Estimated by a model fitted to DFT

Ti(0001)/Gd2BiO2(101) by estimated r²SCAN+rVV10 -> W_sep 2.92 J/m2
HfSi(001)/Rb2Se3(110) by estimated r²SCAN+rVV10 (remark: this method failed a lab check: work of separation) -> W_sep 1.26 J/m2
CaZrO3(100)/Ga2Se3(010) by estimated r²SCAN+rVV10 -> W_sep 1.03 J/m2
YPt2(110)/Ag2O(110) by estimated r²SCAN+rVV10 (remark: this method failed a lab check: work of separation) -> W_sep 3.97 J/m2